Crystal & Space group & Method & Result \\
\hline
CsAsSe2 & Cc & ML-r²SCAN+rVV10 and r²SCAN & hole polaron binding energy 54 meV \\
Fe6BRh5 & Immm & ML-DFT (r2SCAN) & largest atomic magnetic moment 3.25 Bohr magnetons \\